Approximate values: calculated results with some random noise added.

Turning to Ge(100) with a ZrRu overlayer (remark: this method failed its lab check), the approximate r2SCAN with HSE06 band edges Schottky barrier to the valence band amounts to 0.33 eV.
At the approximate r2SCAN+rVV10 with HSE06 band edges level, the valence band offset (bottom layer relative to the top layer) for the PtSSe/PtTeSe vdW heterojunction (remark: this method failed a lab check: barrier for holes) is about 0.42 eV.
Density functional theory with approximate r2SCAN (VASP, on a learned potential's structure, cutoff ev: 450, mesh ang: 32) puts the per-defect segregation energy for a Σ5(310) grain boundary in Cu with C in hole 1 and C in hole 2 at -0.39 eV.
The approximate r2SCAN+rVV10 with HSE06 band edges functional places the conduction band offset (top layer relative to the bottom layer) for the HfS2/GeBi2Te4 vdW heterojunction at about -0.3 eV.
For P63mc CdS(10-10) on I-42d AgAlSe2(101), we find the approximate r2SCAN+rVV10 with HSE06 band edges conduction band offset (film relative to the substrate) to be -0.61 eV.
